Machine-learning estimates, not calculations

Calculations on Fm-3m Co2MnSi(111) on Pnma BaI2(001) with estimated r²SCAN+rVV10 (remark: this method failed a lab check: work of separation) yield an ideal work of separation (W_sep) of 0.9 J/m2.
With estimated r²SCAN+rVV10, we obtain for cubic MnO(100) on a trigonal SrMg2N2(0001) substrate an ideal work of separation (W_sep) of 1.5 J/m2.
Calculations on hexagonal CoSn(10-10) on a cubic TiRe(110) substrate with estimated r²SCAN+rVV10 yield an ideal work of separation (W_sep) of 3.9 J/m2.
With estimated r²SCAN+rVV10, we obtain for P42/mnm TiO2(110) on Fm-3m Xe(100) an ideal work of separation (W_sep) of 0.1 J/m2.
Calculations on tetragonal Zr5Te4(110) on a cubic LaRu2(100) substrate with estimated r²SCAN+rVV10 yield an ideal work of separation (W_sep) of 1.9 J/m2.
With estimated r²SCAN+rVV10, we obtain for cubic CoSi(110) on a cubic LaNi2(110) substrate an ideal work of separation (W_sep) of 3.5 J/m2.
Calculations on tetragonal ThCl4(101) on a tetragonal AgAlSe2(110) substrate with estimated r²SCAN+rVV10 yield an ideal work of separation (W_sep) of 0.5 J/m2.
With estimated r²SCAN+rVV10, we obtain for I4/mcm Mo5Si3(101) on P-6m2 LiPd(0001) an ideal work of separation (W_sep) of 3.5 J/m2.
Calculations on orthorhombic ScSi(111) on a cubic Mg3NF3(100) substrate with estimated r²SCAN+rVV10 (remark: this method failed a lab check: work of separation) yield an ideal work of separation (W_sep) of 0.9 J/m2.
Calculations on hexagonal Os(10-10) on a rhombohedral Sr3P2O8(0001) substrate with estimated r²SCAN+rVV10 (remark: this method failed a lab check: work of separation) yield an ideal work of separation (W_sep) of 0.7 J/m2.
Calculations on P63/mmc Ti3Al(0001) on Fd-3m C(111) with estimated r²SCAN+rVV10 (remark: this method failed a lab check: work of separation) yield an ideal work of separation (W_sep) of 6.1 J/m2.
Calculations on Re(0001) on Na2O(110) (antifluorite structure) with estimated r²SCAN+rVV10 (remark: this method failed a lab check: a work of adhesion's change between two substrates) yield a separation work of 1.2 J/m2.
With estimated r²SCAN+rVV10, we obtain for tetragonal BaNb4O6(001) on an orthorhombic RuSb2(101) substrate (remark: this method failed a lab check: work of separation) an ideal work of separation (W_sep) of 1.1 J/m2.
With estimated r²SCAN+rVV10, we obtain for cubic HfIr3(111) on an orthorhombic Pd3B(010) substrate an ideal work of separation (W_sep) of 3.5 J/m2.
Calculations on hexagonal Hf(10-10) on a tetragonal V5Si3(101) substrate with estimated r²SCAN+rVV10 yield an ideal work of separation (W_sep) of 4.5 J/m2.
With estimated r²SCAN+rVV10, we obtain for hexagonal Ru(10-10) on a hexagonal NbSe2(0001) substrate an ideal work of separation (W_sep) of 2.2 J/m2.